Estimates, from a fitted model

# ML-estimated band gap [eV]; ML-estimated formation enthalpy [eV atom⁻¹]
ZrTl2CdTe4: 0.76, -0.61
Ag5LaBa2Te6: 1.21, -0.95
Sn2ZnBa2S7: 2.78, -1.30
Ti3Pr2SrO10: 3.29, -3.53
AgRb2C3S3Sb3: 2.14, -0.13
Ca6CoC1.8Zr0.2N7 (P21212): 1.95, -0.94
Ca3Sr6C2Se6O23: 4.82, -2.27
Sr2Cr0.9Al0.1ReO6: 0.22, -2.61
Mo3SnCs2O12: 3.53, -2.08
Cd0.8Mg0.2Sb: 0.56, -0.13
CoTa2N0.099C0.001O5.85: 3.08, -2.68
Na3Ti0.16Cr1.84P3S12: 1.55, -0.81
In3Mn2Cu3Se8: 1.55, -0.59
Rb4SiTe4: 2.26, -1.00
PbCd2Se2S2: 1.49, -0.52
NiMnO: 2.20, -1.24